Estimated by a model fitted to DFT

wurtzite GaN in P63mc, hexagonal, tellurium-scandium pair (TeN–ScGa) by ML-estimated HSE06 hybrid DFT → pairing energy (Sc_Ga^× + Te_N^• -> (Sc_Ga-Te_N)^•, positive = bound) 0.1 eV
β-Si3N4 in P63/m, hexagonal, diffusion of interstitial silver, 2+ charge state by ML-HSE06 hybrid DFT → migration barrier 0.17 eV
zinc-blende ZnTe in F-43m, cubic, diffusion of interstitial tantalum, 2+ charge state by ML-estimated r2SCAN meta-GGA → migration barrier 1.54 eV
monoclinic ZrO2 in P21/c, monoclinic, niobium-gallium pair (NbZr–GaO) by ML-estimated HSE06 hybrid DFT → pairing energy (Fermi energy at the conduction band edge, positive = bound) 0.32 eV
rutile GeO2 in P42/mnm, Mg on Ge's site next to interstitial H by estimated HSE06 hybrid DFT → pairing energy (Fermi energy at the conduction band edge, positive = bound) 1.28 eV
rutile TiO2 in P42/mnm, tetragonal, diffusion of interstitial molybdenum, 4+ charge state by estimated HSE06 hybrid DFT → migration barrier 1.58 eV
C-type Sc2O3, chromium-nitrogen pair (Cr_i–N_O) by ML-HSE06 hybrid DFT → pairing energy (N_O^× + Cr_i^••• -> (N_O-Cr_i)^•••, positive = bound) 0.83 eV
monoclinic HfO2, yttrium-rhenium pair (YHf–ReHf) by ML-predicted HSE06 hybrid DFT (remark: shallow levels aren't counted) → transition level ε(2+/1+) measured from the VBM 2.09 eV
wurtzite AlN in P63mc, hexagonal, nickel-vacancy pair (Ni_i–V_N) by ML-HSE06 hybrid DFT → pairing energy (V_N′ + Ni_i^× -> (V_N-Ni_i)′, positive = bound) 2.05 eV
HfSiO4 in I41/amd, C on Si's site next to Sr on Si's site by ML-estimated HSE06 hybrid DFT → pairing energy (Fermi energy at the conduction band edge, positive = bound) -0.47 eV
diamond cubic Si, nickel-platinum pair (Ni_i–Pt_Si) by ML-estimated HSE06 hybrid DFT → pairing energy (Pt_Si′ + Ni_i^× -> (Pt_Si-Ni_i)′, positive = bound) 0.55 eV
corundum (Al2O3), fluorine-cobalt pair (F_i–Co_i) by estimated HSE06 hybrid DFT (remark: shallow levels aren't counted) → transition level ε(1-/2-) measured from the VBM 7.5 eV
3C-SiC in F-43m, cubic, diffusion of carbon-site chromium via carbon vacancies, 1- charge state by ML-predicted HSE06 hybrid DFT → migration barrier 5.12 eV
C in Fd-3m, Sn on C's site next to interstitial Mn by estimated HSE06 hybrid DFT → pairing energy (neutral defects, positive = bound) 0.88 eV
B1 MgO, copper-gallium pair (Cu_i–Ga_O) by ML-estimated HSE06 hybrid DFT → pairing energy (Ga_O^• + Cu_i^•• -> (Ga_O-Cu_i)^•••, positive = bound) 0.16 eV
HfZrO4 in Pc, monoclinic, scandium-hafnium pair (ScZr–HfO), ordered mixed crystal by ML-predicted HSE06 hybrid DFT → pairing energy (Hf_O^• + Sc_Zr′ -> (Hf_O-Sc_Zr)^×, positive = bound) 0.74 eV
alpha-quartz SiO2 in P3221, Mg on Si's site next to a vacancy of Si by ML-HSE06 hybrid DFT → pairing energy (Mg_Si′ + V_Si^× -> (Mg_Si-V_Si)′, positive = bound) 2.79 eV
CuAu-I ordered InGaAs2 in P-4m2, tetragonal, fluorine-niobium pair (F_i–Nb_In), ordered mixed crystal by ML-estimated HSE06 hybrid DFT → pairing energy (neutral defects, positive = bound) 0.75 eV
zinc-blende InP in F-43m, cubic, tantalum-boron pair (TaIn–BIn) by ML-estimated HSE06 hybrid DFT → pairing energy (neutral defects, positive = bound) 0.06 eV
Si2N2O in Cmc21, orthorhombic, zinc-nitrogen pair (ZnSi–NO) by ML-estimated HSE06 hybrid DFT → pairing energy (N_O^• + Zn_Si^• -> (N_O-Zn_Si)^••, positive = bound) 2.66 eV
zinc-blende ZnS, oxygen-oxygen pair (O_i–O_S) by ML-HSE06 hybrid DFT → pairing energy (O_S^× + O_i^• -> (O_S-O_i)^•, positive = bound) 0.78 eV
InGaZnO4 in P2/m, monoclinic, niobium-aluminum pair (NbIn–AlIn), ordered mixed crystal by surrogate HSE06 hybrid DFT → pairing energy (Al_In^× + Nb_In^•• -> (Al_In-Nb_In)^••, positive = bound) 0.08 eV
zinc-blende CdTe in F-43m, P on Te's site next to Sc on Cd's site by ML-predicted HSE06 hybrid DFT → pairing energy (P_Te′ + Sc_Cd^• -> (P_Te-Sc_Cd)^×, positive = bound) 0.5 eV
diamond-cubic Ge in Fd-3m, cubic, tellurium-tellurium pair (TeGe–TeGe) by ML-predicted HSE06 hybrid DFT → pairing energy (neutral defects, positive = bound) -0.13 eV
rutile SnO2 in P42/mnm, tetragonal, nickel-indium pair (Ni_i–In_Sn) by ML-estimated HSE06 hybrid DFT (remark: shallow levels aren't counted) → donor ionization energy (1+/0) 0.47 eV
zinc-blende GaSb in F-43m, cubic, diffusion of gallium-site tungsten via gallium vacancies, 2+ charge state by surrogate HSE06 hybrid DFT → migration barrier 1.98 eV
wurtzite BeO, fluorine-carbon pair (F_i–C_O) by estimated HSE06 hybrid DFT (remark: shallow levels aren't counted) → transition level ε(1-/3-) measured from the VBM 5.73 eV
bixbyite Y2O3 in Ia-3, cubic, diffusion of oxygen-site phosphorus via oxygen vacancies, 3+ charge state by estimated HSE06 hybrid DFT → migration barrier 1.86 eV
wurtzite ZnO in P63mc, F on O's site next to interstitial Cr by estimated HSE06 hybrid DFT (remark: shallow levels aren't counted) → transition level ε(4+/3+) measured from the VBM 0.19 eV
zinc-blende GaAs in F-43m, cubic, hydrogen-carbon pair (H_i–C_As) by ML-predicted HSE06 hybrid DFT → pairing energy (C_As′ + H_i^• -> (C_As-H_i)^×, positive = bound) 1.36 eV
monoclinic Ga2O3, chlorine-titanium pair (Cl_i–Ti_Ga) by ML-HSE06 hybrid DFT → pairing energy (Ti_Ga^• + Cl_i^× -> (Ti_Ga-Cl_i)^•, positive = bound) 0.26 eV
GaP in F-43m, Si migration by the interstitial mechanism, zinc-blende, charge -2 by ML-predicted HSE06 hybrid DFT → migration barrier 1 eV